# Machine-learning estimates (not calculations)

Compound	Symmetry	Method	Effective hole mass [m_e]
Ho₂CuLu₄O₁₀	P2₁	ML-r²SCAN	12.7
MgIn₂Se₄ (magnesium indium selenide)	Imma	ML-r2SCAN+rVV10	0.91
K5Na(S2O6)2I2	P4/mnc	ML-r²SCAN	7.8
PbSm2ZrO7	P2/c	ML-r²SCAN	2.38
Nd₄Gd₆Ge₅O₂₅	Cm	ML-r²SCAN	5.8
C₁₄H₂₀O₅	P2₁	ML-r2SCAN+rVV10	12.3
Cs2AgSb	Cmcm	ML-r2SCAN+rVV10	2.37
Na₇In₃Se₈	P-1	ML-r2SCAN+rVV10	2.10
C5H4CuN3O	Pnma	ML-r2SCAN+rVV10	4.1
Mg₂GeSiN₄	I-42m	ML-r²SCAN	1.51
Cs₄Rb₃Na₂Pd₃O₆	C2/c	ML-r2SCAN+rVV10	11.9
La2CuSbS5	Ima2	ML-r2SCAN+rVV10	2.10